A fitted model's guesses for real and hypothetical materials (not first-principles results)

With ML-r²SCAN with HSE06 band edges, we obtain for MgB2 on ZnO(10-10) (remark: this method failed a lab check) an electron barrier of -0.14 eV.

Calculations on ScNi2 on GaSb(110) with ML-r²SCAN with HSE06 band edges (remark: this method failed a lab check) yield an electron barrier of 0.21 eV.

Calculations on VNi3 on AlGaN2(0001) with ML-r²SCAN with HSE06 band edges (remark: this method failed a lab check) yield an electron barrier of 1.64 eV.

Calculations on YB12 on GaP(110) with ML-r²SCAN with HSE06 band edges (remark: this method failed a lab check) yield an electron barrier of 0.97 eV.

With ML-r²SCAN with HSE06 band edges, we obtain for Ca5Si3 on AlGaN2(0001) (remark: this method failed a lab check) an electron barrier of 0.99 eV.

Calculations on ZrNi2Si2 on BAs(001) with ML-r²SCAN with HSE06 band edges (remark: this method failed a lab check) yield an electron barrier of 1.33 eV.

Calculations on CoZn13 on ZnO(0001) with ML-r²SCAN with HSE06 band edges (remark: this method failed a lab check) yield an electron barrier of 0.03 eV.

With ML-r²SCAN with HSE06 band edges, we obtain for Ru2Si on 3C-SiC(110) (remark: this method failed a lab check) an electron barrier of 0.65 eV.